Estimates from a network trained on simulations for real and hypothetical materials (not calculations):

formula	symmetry	case	functional	remark	result
LaNi2Zn	P6222	-	ML-r2SCAN	-	ω_p 3.07 eV
non-crystalline SiLaTiAlOx (Si:La:Ti:Al = 63:23:9:5)	-	-	ML-r²SCAN+rVV10	a learned potential made the glass	density 3.53 g/cm³
Si(HPO4)2	P1	-	ML-r²SCAN+rVV10	-	hole effective mass m_p* 5.5 m_e
SO3	R-3c	P on S's site	ML-r²SCAN with HSE06 band edges	further charges may be stable	acceptor ionization energy (-1/0) 1.65 eV
BaP10	Cmc21	Ga on P's site	ML-r²SCAN with HSE06 band edges	further charges may be stable	acceptor ionization energy (-1/0) 1.16 eV
aluminium(I) oxide	P-3m1	-	ML-r2SCAN	-	predicted bandgap 0.00 eV
(10-14) Pd4Cu3As2 surface	P-3m1	-	ML-r2SCAN	-	γ_surf 1.04 J m⁻²
ScZrF7	P21	-	ML-r²SCAN+rVV10	-	predicted bandgap 6.53 eV
(121) ordered AuIn0.5Al0.5S2 surface	I-4	-	ML-r²SCAN+rVV10	-	γ_surf 0.49 J m⁻²
Sr9YGe3Sb3N6	Cmcm	(010) surface	ML-r2SCAN	-	γ_surf 0.60 J m⁻²
LiTl2In3S6	Pnma	-	ML-r²SCAN+rVV10	-	shear modulus 25.0 GPa
(001) TiPt2Zn surface	I4/mmm	-	ML-r²SCAN+rVV10	-	E_vac − E_F 4.45 eV
LuScTe2Se2	P21/c	-	ML-r²SCAN+rVV10	-	incompressibility 51.4 GPa
(110) Sc6Nb2C7 surface	C2	-	ML-r2SCAN	-	γ_surf 1.83 J m⁻²
BaY8Ir2	C2/m	-	ML-r2SCAN	-	shear modulus 18.9 GPa
Ti0.8Y0.2O1.38N0.35 deposited on GaN	-	-	ML-r²SCAN with hybrid band edges	a learned potential made the glass; this method failed a lab check	electron injection barrier 0.36 eV